Estimates, from a fitted model

Columns: ML-estimated volume per atom [Å³ per atom]; ML-estimated incompressibility [gigapascals]; ML-estimated melting point [kelvins]; ML-estimated H_V [GPa]; ML-estimated thermal conductivity [W m⁻¹ K⁻¹]
Ba10As6SO24 (P-3, No. 147) 17.84 62 1500 3.39 1.53
Ti2Al2H4O9 9.54 86 1200 7.2 3.87
Na2GeCrP3O12 12.00 67 1300 7.1 2.42
RbAs4O11 13.28 64 1100 5.3 3.67
La3VSrO8 15.77 96 2100 6.0 1.61
TlBi0.17Sb0.83Te2 32.8 34.3 840 0.450 0.79
CrSi0.76Ge0.24Te3 26.9 36.0 1000 2.43 1.14
SbH3C2N10 12.64 13.9 460 1.58 2.10